Machine-learning estimates, not calculations

ML-estimated r2SCAN+rVV10 predicts that SrMg(111) [Pm3̄m] on top of ScAlN₂(100) [Pmc2₁] [wurtzite (11-20)] (remark: this method failed a lab check: work of separation) has a work of separation of 1.75 J/m².

ML-estimated r2SCAN+rVV10 gives TaB₂(0001) [P6/mmm] on top of VN(100) [Fm3̄m] a work of separation of 3.41 J/m².

ML-estimated r2SCAN+rVV10 gives Y₂BiO₂(101) [I4/mmm] on top of Pd(100) [Fm3̄m] a work of separation of 2.14 J/m².

ML-estimated r2SCAN+rVV10 gives Pd₂B(010) [Pnnm] on top of CsAuCl₃(112) [I4/mmm] (remark: this method failed a lab check: work of separation) a work of separation of 1.04 J/m².

ML-estimated r2SCAN+rVV10 predicts that Pm-3m MgAg(111) on Fm-3m Rb2Te(111) (remark: this method failed a lab check: work of separation) has a work of separation of 0.48 J/m².

ML-estimated r2SCAN+rVV10 predicts that LaSe(100) [Fm3̄m] on top of Ag₂F(101̄0) [P3̄m1] has a work of separation of 2.3 J/m².

ML-estimated r2SCAN+rVV10 predicts that C2/m TiO(201) on Pm-3m KMgF3(100) (remark: this method failed a lab check: work of separation) has a work of separation of 0.94 J/m².

ML-estimated r2SCAN+rVV10 gives Cu(100) [Fm3̄m] on top of CdTe(100) [F4̄3m] (remark: this method failed a lab check: work of separation) a work of separation of 1.2 J/m².

ML-estimated r2SCAN+rVV10 predicts that Pm-3m FeCo(110) on I-4 ZnIn2Se4(100) (remark: this method failed a lab check: work of separation) has a work of separation of 1.55 J/m².

ML-estimated r2SCAN+rVV10 gives LiPd(101̄0) [P6̄m2] on top of TiS₃(001) [P2₁/m] (remark: this method failed a lab check: work of separation) a work of separation of 1.43 J/m².

ML-estimated r2SCAN+rVV10 gives Co₂MnGe(100) [Fm3̄m] on top of TaS₂(0001) [P6₃/mmc] a work of separation of 2.24 J/m².

ML-estimated r2SCAN+rVV10 predicts that Pt(001)/X1 oxyorthosilicate-structured La₂SiO₅(1̄01) (remark: this method failed a lab check: a work of adhesion's change between two substrates) has a work of separation of 1.18 J/m².

ML-estimated r2SCAN+rVV10 gives InS(010) [Pnnm] on top of GaN(110) [F4̄3m] a work of separation of 1.83 J/m².

ML-estimated r2SCAN+rVV10 predicts that CuAu(101) on N-ended Ta2N(−12−11) (ε-Fe2N structure) (remark: this method has passed no lab check, and failed one on pairs that react) has a work of separation of 2.66 J/m².

ML-estimated r2SCAN+rVV10 gives La(001)/scheelite-structured LiYF₄(101) (remark: this method failed a lab check: a work of adhesion's change between two substrates) a work of separation of 0.51 J/m².

ML-estimated r2SCAN+rVV10 predicts that Ti₂C(110) [Fd3̄m] on top of Ba₂SnO₄(001) [I4/mmm] (remark: this method failed a lab check: work of separation) has a work of separation of 1.8 J/m².